Surrogate-model predictions

rutile TiO2, vacancy of O next to interstitial Mn | estimated HSE06 (remark: shallow levels aren't counted) | ε(+2/+1) referenced to the valence band edge: 3 eV
α-quartz SiO2, 1NN complex of the N-on-O substitution with a single Si vacancy | estimated HSE06 (remark: shallow levels aren't counted) | -3/-5 charge-state transition energy above the VBM: 7.15 eV
bixbyite Sc2O3, nearest-neighbour pair of the Ga_O substitutional defect and Ni on the Sc sublattice | estimated HSE06 (remark: shallow levels aren't counted) | +2/0 level relative to the VBM: 3.07 eV
wurtzite BeO, silicon on the beryllium site beside arsenic at an oxygen site | surrogate HSE06 (remark: shallow levels aren't counted) | energy of the +2/+1 transition above the valence band top: 1.6 eV